Surrogate-model predictions for possibly hypothetical materials (not first-principles results)

Calculations on CuAu(101) on SiO2(0001) (quartz structure) with ML-r²SCAN+rVV10 (remark: this method failed a lab check) yield a work of interfacial separation per unit area of 0.33 J/m^2.

With ML-r²SCAN+rVV10, we obtain for aluminum(001) on a barium fluoride (110) (fluorite structure) substrate (remark: this method failed a lab check) a work of interfacial separation per unit area of 0.45 J/m^2.